Machine-learning estimates for real and hypothetical materials (not calculations):

At the ML-r2SCAN+rVV10 level, amorphous 32.5Nb2O5-47.7BaO-19.9WO3 (mol%) (remark: a learned potential made the glass) shows a formation energy of -3.0 eV/atom.
According to ML-r2SCAN+rVV10, amorphous 32.6Ta2O5-48.5ZnO-18.9Ga2O3 (mol%) (remark: a learned potential made the glass) has a formation energy of -2.5 eV/atom.
At the ML-r2SCAN+rVV10 level, amorphous 35.1In2O3-27GeO2-18.9HfO2-18.9ZnO (mol%) (remark: a learned potential made the glass) shows a formation energy of -2.1 eV/atom.
At the ML-r2SCAN+rVV10 level, amorphous Co85Nb15 oxide (remark: a learned potential made the glass) shows a formation energy of -1.9 eV/atom.
At the ML-r2SCAN level, amorphous Fe68Co18B14 (remark: a learned potential made the glass) shows a formation energy of 0.0 eV/atom.
According to ML-r2SCAN+rVV10, a-Ti18Sn13Te52S17 (remark: a learned potential made the glass) has a formation energy of -0.4 eV/atom.
According to ML-r2SCAN+rVV10, amorphous Cu oxynitride with 11% N (remark: a learned potential made the glass) has a formation energy of -0.8 eV/atom.
At the ML-r2SCAN+rVV10 level, a-Si0.65Al0.26La0.09O1.111N0.476 (remark: a learned potential made the glass) shows a formation energy of -2.5 eV/atom.
According to ML-r2SCAN+rVV10, a-Al0.51La0.49O0.614N0.59 (remark: a learned potential made the glass) has a formation energy of -2.4 eV/atom.
At the ML-r2SCAN+rVV10 level, amorphous 40.8P2O5-59.2ZrO2 (mol%) (remark: a learned potential made the glass) shows a formation energy of -2.9 eV/atom.
At the ML-r2SCAN+rVV10 level, a-Nb44H46C10 (2.215 g/cm3) (remark: a learned potential made the glass) shows a formation energy of -0.1 eV/atom.
According to ML-r2SCAN+rVV10, amorphous 60.4SnO2-29.7WO3-9.9Ga2O3 (mol%) (remark: a learned potential made the glass) has a formation energy of -1.9 eV/atom.
At the ML-r2SCAN+rVV10 level, amorphous 36.1La2O3-36.7SiO2-27.2TiO2 (mol%) (remark: a learned potential made the glass) shows a formation energy of -3.5 eV/atom.
At the ML-r2SCAN+rVV10 level, amorphous Si81Sr19 oxynitride with 65% N (remark: a learned potential made the glass) shows a formation energy of -1.8 eV/atom.
At the ML-r2SCAN+rVV10 level, amorphous Al61Si15Ge12Cu12 oxide (remark: a learned potential made the glass) shows a formation energy of -2.8 eV/atom.
According to ML-r2SCAN+rVV10, amorphous 85SiO2-15ZrO2 (mol%) (remark: a learned potential made the glass) has a formation energy of -3.1 eV/atom.